Surrogate-model predictions

DyH$_{2}$ (110) (Fm$\bar{3}$m)/Li (110) (Im$\bar{3}$m) stack by ML-r2SCAN+rVV10 => work per unit area to separate the interface into two free surfaces 1.07 J/m²
SrPd$_{2}$ (110) (Fd$\bar{3}$m)/Ca$_{3}$WO$_{6}$ (010) (P2$_{1}$/c) stack by ML-r2SCAN+rVV10 (remark: this method failed a lab check: work of separation) => work per unit area to separate the interface into two free surfaces 1.91 J/m²